Rough figures, taken from calculations and perturbed at random.

Approximate r2SCAN+rVV10 with HSE06 band edges predicts the conduction offset (film less substrate) for Pnma PbBr2(001) on R-3m RbLaO2(10-14) to be about -2.00 eV.
The approximate r2SCAN+rVV10 with HSE06 band edges conduction offset (film less substrate) for Fd-3m C(111) on P212121 KAs(001) is 2.3 eV.
The approximate r2SCAN+rVV10 with HSE06 band edges functional places the conduction offset (film less substrate) for the tetragonal Sr₄P₂O(001)/orthorhombic GeS(001) heterojunction at about 0.35 eV.
Applied to the trigonal CaMg₂As₂(0001)/CsCl-type TlCl(110) heterojunction, approximate r2SCAN+rVV10 with HSE06 band edges gives the conduction offset (film less substrate) as about 1.8 eV.
The approximate r2SCAN+rVV10 with HSE06 band edges data give the conduction offset (film less substrate) for the orthorhombic BaGeO₃(001)/cubic PbS(100) heterojunction as about 1.9 eV.
